{"compound": "TiB2 on GaSb(110)", "method": "ML-r²SCAN", "energy per unit interface area [J m⁻²]": 2.10}
{"compound": "orthorhombic Zr9Ti3Mn6Si9B2", "space_group": "No. 63", "method": "ML-r²SCAN", "predicted bandgap energy [eV]": 0.00}